# Output of a DFT surrogate (not simulated directly)

Within ML-DFT (r2SCAN), Ti at infinite dilution in fcc gallium is found to have a heat of solution from its element of -1.07 eV.
Within ML-r²SCAN+rVV10 with HSE06 band edges, O on Al's site in CdAl2Te4 (space group Pmn21) (remark: further charges may be stable) is found to have a transition level above valence band (+1/0) of 0.45 eV.
A (123) slab of orthorhombic Ac2FeN3 (space group Immm) (from the bulk band edges) was studied in ML-hybrid DFT (HSE06), where its ionization energy equals 3.61 eV.
Within ML-r²SCAN+rVV10, Al(111) bonded to rock salt-structured VN(110) (remark: this method failed a lab check) is found to have a work of separation of 2.90 J/m².
Within ML-r²SCAN+rVV10 with HSE06 band edges, the ML GeSe/PdBi2 interface (remark: this method failed a lab check) is found to have an electron barrier of 0.73 eV.
A (301) slab of tetragonal LaPd2Sn2 (space group I4/mmm) was studied in ML-DFT (r2SCAN), where its surface energy equals 0.95 J/m².
A neutral Au vacancy defect (Vac(Au)) in tetragonal Au5PbSi (space group P4/mmm) (Au-rich regime) was studied in ML-DFT (PBEsol), where its formation energy equals 0.21 eV.
An interstitial H atom (H(i)) in monoclinic Mg2HfO4 (space group C2/m) (defect formation energy minimized over growth conditions) was studied in ML-r²SCAN with HSE06 band edges (remark: further charges may be stable), where its formation energy with Fermi level in mid gap equals 0.63 eV.
Within ML-DFT (r2SCAN), monoclinic InSb3O6 (space group P21) is found to have an estimated band gap of 2.54 eV.
Within ML-hybrid DFT (HSE06), rhombohedral RbCeTe2 (space group R-3m) is found to have an estimated band gap of 2.58 eV.
Within ML-DFT (r2SCAN), cubic Au4Be3 (space group Im-3m) is found to have a plasma frequency of 7.71 eV.
Within ML-DFT (r2SCAN), B and P on each other's sites in B22P3S4 (space group R-3m) (charge: 0) is found to have an energy to exchange two nearby atoms of 2.33 eV.
Within ML-r²SCAN+rVV10, orthorhombic Nb3V3S2I2Br12 (space group Immm) is found to have an electron effective mass of 6.2 electron masses.
orthorhombic In3AsSb2 (space group Imm2) was studied in ML-r²SCAN+rVV10, where its shear modulus equals 23.5 GPa.
Within ML-hybrid DFT (HSE06), KZnP (space group P4/nmm) is found to have an electronic permittivity of 6.48.
monoclinic Zr5Sb (space group C2/m) was studied in ML-DFT (r2SCAN), where its estimated band gap equals 0.00 eV.